Surrogate-model predictions

Calculations on the Ni_Sr-N_i complex in tetragonal SrTiO3 in I4/mcm with surrogate HSE06 yield a binding energy (attraction positive) for Ni_Sr(0) + N_i(0) → Ni_Sr–N_i(0) of 0.7 eV.